Rough figures, taken from calculations and perturbed at random.

For reference, the approximate r²SCAN E_m (3D) for migration of the tungsten interstitial in InP (F4̄3m, zinc-blende, q=+1, unpaired electrons: 1) (remark: The search reached its limit of time before it had tried every likely hop, so a lower path is likelier than usual; If the spin changes on the way, to 3 unpaired electrons, the barrier in r2SCAN could be as low as 0.95 eV; If the spin changes on the way, to 3 unpaired electrons, the barrier in HSE06 could be as low as 0.78 eV) is about 1.3 eV.
The short answer is that the approximate HSE migration energy for two-dimensional diffusion in the (1 0 0) plane for migration of the antimony interstitial in ZrO₂ (P2₁/c, monoclinic, q=-1) is 1.62 eV.
The approximate r²SCAN prediction for the migration barrier E_m in the [0 0 1] direction of migration of the lithium interstitial in GaN (P6₃mc, wurtzite, q=+1) is 0.81 eV.
Approximate r²SCAN puts the E_m (3D) for Au migration by the interstitial mechanism in Al2O3 (R-3c, corundum, charge +1) at 1.5 eV.
As for migration of the arsenic interstitial in SnO₂ (P4₂/mnm, rutile, q=+5), the migration barrier E_m in the [0 0 1] direction with approximate HSE comes out at about 0.95 eV.
Approximate r²SCAN migration barrier E_m in the [0 0 1] direction for migration of the palladium interstitial in GeO₂ (P3₁21, α-quartz, q=0): about 0.48 eV.
The predicted E_m (3D) for migration of the platinum interstitial in CaF₂ (Fm3̄m, fluorite-type, q=+2), using approximate HSE, is 2.3 eV.
Here the migration barrier E_m in the [0 0 1] direction for migration of the vanadium interstitial in SnO₂ (P4₂/mnm, rutile, q=+4, unpaired electrons: 1) is given by approximate HSE as about 0.12 eV.
The approximate HSE result for the E_m (3D) of migration of the phosphorus interstitial in Ge (Fd3̄m, diamond-cubic, q=+1) is 0.47 eV.
Applied to migration of the chromium interstitial in Sc₂O₃ (Ia3̄, bixbyite, q=+3, unpaired electrons: 3) (remark: r2SCAN's barrier changed by -0.40 eV from the smaller supercell to the larger, so it may not be converged in the cell's size), approximate HSE gives the E_m (3D) as about 2.23 eV.
Applied to migration of the nitrogen interstitial in MgO (Fm3̄m, rock-salt, q=-1), approximate HSE gives the E_m (3D) as 1.72 eV.
Our approximate HSE estimate of the migration energy for two-dimensional diffusion in the (0 0 1) plane for migration of the fluorine interstitial in SiC (P6₃mc, 4H, q=+1) is about 2.31 eV.
This section concerns migration of the ruthenium interstitial in YOF (R3̄m, rhombohedral, q=+1, unpaired electrons: 1) (remark: The lowest form's or the saddle's largest moves, in the smaller cell and then in HSE06, add up to over 0.8 Å, so HSE06's value is less sure), whose migration energy for two-dimensional diffusion in the (0 0 1) plane in approximate r²SCAN is about 3.5 eV.
If you need the migration barrier E_m in the [0 0 1] direction for migration of the ruthenium interstitial in ZrSiO₄ (I4₁/amd, zircon-type, q=+2) (remark: At the highest saddle the closed shell isn't the lowest electronic state; If the spin changes on the way, to 2 unpaired electrons, the barrier in r2SCAN could be as low as 1.82 eV; If the spin changes on the way, to 2 unpaired electrons, the barrier in HSE06 could be as low as 1.93 eV), approximate HSE gives about 2.3 eV.
The E_m (3D) that approximate HSE assigns to vacancy-assisted diffusion of substitutional chlorine on selenium sites in ZnSe (F4̄3m, zinc-blende, q=+3) (remark: The guest and the vacancy have formal charges of one sign, so they may repel, and be kept together only by the definition) is 1.7 eV.
With approximate r²SCAN, the migration energy for two-dimensional diffusion in the (1 0 0) plane for migration of the palladium interstitial in ZrO₂ (P2₁/c, monoclinic, q=0) is 2.38 eV.
Question: For migration of the beryllium interstitial in Ge (Fd3̄m, diamond-cubic, q=+2), what is the E_m (3D) in approximate r²SCAN? Answer: about 0.08 eV.
In the case of vacancy-assisted diffusion of substitutional magnesium on gallium sites in GaAs (F4̄3m, zinc-blende, q=-4) (remark: The guest and the vacancy have formal charges of one sign, so they may repel, and be kept together only by the definition; In r2SCAN a form with the empty site further from the guest, or the host further rearranged, lies up to 0.2 eV below the lowest compact form; The r2SCAN search in 216 sites also met a path whose top is at only about 1.8 eV), the E_m (3D) from approximate HSE is 2.20 eV.
